an ML model of a dielectric-dependent hybrid + SOC predicts that the PbZr<sub>x</sub>Sn<sub>1−x</sub>O<sub>3</sub> (x = 0.25)/calcium stannate heterojunction, (001) orientation, at the in-plane lattice constant of PbHf<sub>0.25</sub>Sn<sub>0.75</sub>O<sub>3</sub> (remark: this method failed a lab check) has a valence band step from CaSnO<sub>3</sub> to PbZr<sub>0.25</sub>Sn<sub>0.75</sub>O<sub>3</sub> of 1.20 eV. ML-r2SCAN+rVV10 predicts that YIn (space group I4/mmm) has a ΔE<sub>f</sub> of -0.60 eV atom⁻¹.